The numbers that follow are not calculations or measurements: all are machine-learned estimates of what the specified method would give. Some random noise has been added.

The predicted relaxed separation work for Mg(0001) in contact with LaB6(111) across an interface containing fluorine at a coverage of 1.15 ML (remark: this method has passed no lab check, and failed one on pairs that react), using estimated r2SCAN+rVV10, is about 0.7 J m⁻².
With estimated r²SCAN, the relaxed work of separation for YF3(010) coated with TiAl(101), with a sheet density of 1.3e15 hydrogen atoms per cm² at the boundary (remark: not checked against measurements) is about 0.15 J m⁻².
Within the estimated r2SCAN+rVV10 approximation, the relaxed work of adhesion for a film of Ir(111) on V-terminated VB2(0001) with 3.7 atoms/nm² of fluorine at the interface (remark: this method has passed no lab check, and failed one on pairs that react) takes the value about 3.3 J m⁻².
Property: interfacial work of separation (both surfaces relaxed, impurity retained by the one that binds it more strongly); system: the NiAl(110)/Ta-terminated Ta2B(001) interface after the addition of 7.5 nitrogen atoms per square nanometre (remark: not checked against measurements); estimated r²SCAN value: about 1.5 J m⁻².
According to estimated r²SCAN, the film-substrate work of separation (including relaxation, with the impurity remaining on the surface where it is more stable) for a layer of La(111) on a substrate of CaF2(110) with a sheet density of 3.2e14 boron atoms per cm² sandwiched between them (remark: not checked against measurements) equals about 0.85 J m⁻².
What does estimated r²SCAN give for the interfacial work of separation (both surfaces relaxed, impurity retained by the one that binds it more strongly) of Mo-terminated SrMoO3(001) covered first with boron at a dose of 3.2e14 cm^-2 and then with Sb(0001) (remark: not checked against measurements)? about 0.7 J m⁻².
If you need the relaxed work of separation for W-terminated W2B(001) covered first with an amount of zirconium equivalent to 2/3 ML and then with Sn(100) (remark: not checked against measurements), estimated r²SCAN gives about 2.7 J m⁻².
Result for Cd(0001) on NiGe(111) with sulfur at an areal density of 12.3 nm^-2 trapped beneath the film (remark: this method has passed no lab check, and failed one on pairs that react), estimated r2SCAN+rVV10 level, relaxed work of separation (impurity left on the energetically preferred surface): about 0.9 J m⁻².
Estimated r2SCAN+rVV10 | WSi2(101) coated with W(110), with manganese at an areal density of 14.2 nm^-2 at the boundary (remark: this method has passed no lab check, and failed one on pairs that react) | relaxed work of adhesion | 5.57 J m⁻²
For the Co(0001)/WSi2(001) junction incorporating 11.4 atoms of oxygen per square nanometre (remark: this method has passed no lab check, and failed one on pairs that react), the relaxed interfacial work of separation expected from estimated r2SCAN+rVV10 is 1.5 J m⁻².
Entry for V-terminated V2AlC(0001) coated with Cu(001), with oxygen at 3.0 atoms per nm² at the boundary (remark: not checked against measurements): estimated r²SCAN relaxed work of separation (impurity left on the energetically preferred surface) = 2.8 J m⁻².
For the In(101)/baddeleyite-structured ZrO2(111) boundary decorated with boron at a dose of 6.7e14 cm^-2 (remark: not checked against measurements), the separation energy per unit area (after relaxation, impurity kept on the side that minimizes the energy) at the estimated r²SCAN level of theory is 0.36 J m⁻².
Estimated r²SCAN predicts the work of separation (relaxed, with the impurity staying on whichever surface gives the lower energy) for a film of Sb(0001) on B-terminated ZrB2(0001) with an amount of fluorine equivalent to 1.29 ML at the interface (remark: not checked against measurements) to be 0.33 J m⁻².
Q: What is the estimated r2SCAN+rVV10 relaxed film-substrate work of separation for the AgMg(110)/baddeleyite-structured ZrO2(111) boundary decorated with fluorine at 0.90 monolayer coverage (remark: this method failed a lab check: a work of adhesion's change between two substrates)? A: 1.3 J m⁻².
For the Cd(0001)/HfC(001) interface after the addition of sulfur at 2.8 atoms per nm² (remark: not checked against measurements), we find the estimated r²SCAN separation energy per unit area (after relaxation, impurity kept on the side that minimizes the energy) to be about 0.6 J m⁻².
